Predictions of a model fitted to DFT for materials that may not exist (not simulated directly)

Compound & Functional & Remark & Result \\
\hline
InP/In$_{0.75}$Ga$_{0.25}$As$_{0.3125}$P$_{0.6875}$ on a (110) InP substrate & ML-HSE06 with spin–orbit coupling & this method failed a lab check & conduction band offset E$_c$(In$_{0.75}$Ga$_{0.25}$As$_{0.3125}$P$_{0.6875}$) − E$_c$(InP) -0.1 eV \\
AlGaAs (Al content 56.25%)/SiGe (Ge content 96.875%) on a (001) Al$_{0.125}$Ga$_{0.875}$As substrate & ML-HSE06 with spin–orbit coupling & this method failed a lab check & conduction band offset E$_c$(Si$_{0.03125}$Ge$_{0.96875}$) − E$_c$(Al$_{0.5625}$Ga$_{0.4375}$As) -0.3 eV \\
In$_{0.4375}$Al$_{0.5625}$As$_{0.75}$P$_{0.25}$/InGaAs (In content 43.75%) on a (110) GaAs substrate & ML-HSE06 with spin–orbit coupling & this method failed a lab check & conduction band offset E$_c$(In$_{0.4375}$Ga$_{0.5625}$As) − E$_c$(In$_{0.4375}$Al$_{0.5625}$As$_{0.75}$P$_{0.25}$) -0.4 eV \\
InAs/ZnSe on a (001) Sn substrate & ML-HSE06 with spin–orbit coupling & this method failed a lab check & conduction band offset E$_c$(ZnSe) − E$_c$(InAs) 0.7 eV \\
Cd$_{0.125}$Mg$_{0.875}$S$_{0.5}$Se$_{0.5}$/InAsP (P content 37.5%) on a (001) InAs substrate & ML-HSE06 with spin–orbit coupling & this method failed a lab check & conduction band offset E$_c$(InAs$_{0.625}$P$_{0.375}$) − E$_c$(Cd$_{0.125}$Mg$_{0.875}$S$_{0.5}$Se$_{0.5}$) -1.0 eV \\
InAs/CdS$_{0.75}$Se$_{0.125}$Te$_{0.125}$ on a (001) InP substrate & ML-HSE06 with spin–orbit coupling & this method failed a lab check & conduction band offset E$_c$(CdS$_{0.75}$Se$_{0.125}$Te$_{0.125}$) − E$_c$(InAs) 0.3 eV \\
In$_{0.625}$Al$_{0.375}$As$_{0.75}$P$_{0.25}$/Hg$_{0.5}$Mg$_{0.5}$S$_{0.625}$Te$_{0.375}$ on a (001) InAs substrate & ML-HSE06 with spin–orbit coupling & this method failed a lab check & conduction band offset E$_c$(Hg$_{0.5}$Mg$_{0.5}$S$_{0.625}$Te$_{0.375}$) − E$_c$(In$_{0.625}$Al$_{0.375}$As$_{0.75}$P$_{0.25}$) -0.2 eV \\
AlP/In0.0625Al0.3125Ga0.625As on GaAs(001) & ML-HSE06 with spin–orbit coupling & this method failed a lab check & conduction band offset E$_c$(In$_{0.0625}$Al$_{0.3125}$Ga$_{0.625}$As) − E$_c$(AlP) 0.5 eV \\
GaSb/In0.0625Al0.9375Sb on InAs(001) & ML-HSE06 with spin–orbit coupling & this method failed a lab check & conduction band offset E$_c$(In$_{0.0625}$Al$_{0.9375}$Sb) − E$_c$(GaSb) 0.4 eV \\
Al0.125Ga0.875N/In0.375Al0.625N on AlN(0001) & ML-HSE06 with spin–orbit coupling & this method failed a lab check & conduction band offset E$_c$(In$_{0.375}$Al$_{0.625}$N) − E$_c$(Al$_{0.125}$Ga$_{0.875}$N) -0.7 eV \\
In0.5Al0.125Ga0.375As/In0.3125Al0.125Ga0.5625As on GaAs(001) & ML-HSE06 with spin–orbit coupling & this method failed a lab check & conduction band offset E$_c$(In$_{0.3125}$Al$_{0.125}$Ga$_{0.5625}$As) − E$_c$(In$_{0.5}$Al$_{0.125}$Ga$_{0.375}$As) 0.1 eV \\
AlAsSb (Sb content 75%)/InAlSb (In content 25%) on a (001) CdTe substrate & ML-HSE06 with spin–orbit coupling & this method failed a lab check & conduction band offset E$_c$(In$_{0.25}$Al$_{0.75}$Sb) − E$_c$(AlAs$_{0.25}$Sb$_{0.75}$) 0.3 eV \\
Zn0.1875Cd0.8125Se/GaAs on Al0.1875Ga0.8125As(110) & ML-HSE06 with spin–orbit coupling & this method failed a lab check & conduction band offset E$_c$(GaAs) − E$_c$(Zn$_{0.1875}$Cd$_{0.8125}$Se) 0.5 eV \\
GeSn (Sn content 12.5%)/SiGe (Ge content 75%) on a (001) Si$_{0.75}$Ge$_{0.25}$ substrate & ML-HSE06 with spin–orbit coupling & this method failed a lab check & conduction band offset E$_c$(Si$_{0.25}$Ge$_{0.75}$) − E$_c$(Ge$_{0.875}$Sn$_{0.125}$) 0.0 eV \\
In0.25Ga0.75As/In0.0625Ga0.9375As0.4375P0.5625 on GaAs(001) & ML-HSE06 with spin–orbit coupling & this method failed a lab check & conduction band offset E$_c$(In$_{0.0625}$Ga$_{0.9375}$As$_{0.4375}$P$_{0.5625}$) − E$_c$(In$_{0.25}$Ga$_{0.75}$As) 0.5 eV \\
CdSe/MgSe on AlP(001) & ML-HSE06 with spin–orbit coupling & this method failed a lab check & conduction band offset E$_c$(MgSe) − E$_c$(CdSe) 1.0 eV \\